## O8TiZr3 [No. 2]
ML-r2SCAN meta-GGA results
static permittivity: 25

## Ac4AuNaO8(331) slab [No. 65], from the bulk band edges
ML-r2SCAN meta-GGA results
ionization potential: 4.8 eV

## amorphous Ge35Sb9S56
an ML model of a learned potential results
density: 3.4 g/cm³

## CeO2(110)–Ti(0001) interface
ML-r²SCAN+rVV10 results
remark: this method failed a lab check
work of separation: 3.6 J/m²

## amorphous Hf60Si36La4 oxynitride with 59% N
ML-r²SCAN+rVV10 results
remark: a learned potential made the glass
density: 7.6 g/cm³

## Ga3Al gate on SiO2
ML-r2SCAN meta-GGA results
remark: a learned potential made the glass
unrelaxed work of separation: 0.4 J/m²

## FePt gate on HfO2, interfacial oxygen 2 nm⁻²
ML-r2SCAN meta-GGA results
remark: a learned potential made the glass; this method failed a lab check
effective work function: 5.0 eV

## amorphous Ge5Si12As30Se53
ML-r²SCAN+D3 results
remark: a learned potential made the glass
formation energy: -0.1 eV/atom

## CaAl2Mn4O12 [C2]
ML-r²SCAN+U+rVV10 results
hole mass: 6 m_e

## CaF2(110)–AgMg(110) interface
ML-r²SCAN+rVV10 with HSE06 band edges results
electron barrier: 2.6 eV

## zinc tellurite [No. 62], Mn substitutional on Zn (Mn_Zn)
an ML model of the study of a defect (r²SCAN+rVV10, against HSE06's band edges) results
remark: further charges may be stable
defect's formation energy in mid-gap, under the growth that favours it: 0.2 eV

## antimony tritelluride(0001) slab [No. 166]
ML-r²SCAN+rVV10 results
ionization potential: 5.0 eV